V(Po) migration in Mo3Po4 (R-3) (path: the easiest) was studied in ML-r2SCAN on a learned potential's paths, where its migration barrier equals 1.14 eV.